Output of a DFT surrogate for possibly hypothetical materials (not simulated directly).

compound; symmetry; system; method; remark; result
amorphous As80La20 oxynitride with 28% N; -; -; ML-HSE; a learned potential made the glass; estimated E_gap (incl. tail states) 3.55 eV
amorphous 83.5La₂O₃-16.5MgO (mol%); -; -; ML-r2SCAN+rVV10; a learned potential made the glass; Young modulus 77 GPa
MgIn2SnO6; R3; at 300 K; ML-r2SCAN+U; -; lattice thermal conductivity κl in the absence of isotopic disorder 11.1 W m-1 K-1
TlBa₃In₂O₃; Pmma, No. 51; -; ML-r2SCAN, quasi-harmonic to first order; -; mean linear thermal expansion coefficient at room temperature from r2SCAN 17.2 10⁻⁶/K
Sr₈CaP₆; R3̄, No. 148; -; ML-HSE06 with spin-orbit coupling where it matters, over all directions; -; electron band mass 0.47 m_e
ordered Li₄Zn₀.₅Cd₀.₅In₂; Imm2, No. 44; -; ML-r2SCAN, quasi-harmonic to first order; -; mean linear thermal expansion coefficient at room temperature from r2SCAN 28.0 10⁻⁶/K
amorphous P₂₀S₃₇Se₄₃; -; -; ML-r2SCAN+rVV10; a learned potential made the glass; density (d) 3.06 g/cc
CaLa₂MoO₆; P2₁/c, No. 14; Mo_Ca center; ML-DD-RSH-CAM; further charges may be stable; acceptor ionization energy (0/−) 3.29 eV